formula  symmetry  functional  remark  result
rhombohedral Ra3Ac(BO3)3  R-3, no. 148  ML-hybrid DFT (HSE06)  -  electronic permittivity 3.06
PbZn15Si8O32  P1  ML-DD-r2SCANH with spin-orbit coupling  -  predicted band gap 5.08 eV
amorphous In51Ge27Te22  -  ML-r2SCAN+rVV10  a learned potential made the glass  formation energy -0.07 eV/atom
monoclinic Tl2Se2O7  C2/c, no. 15  ML-DFT (r2SCAN)  -  electron effective mass 1.07 m_e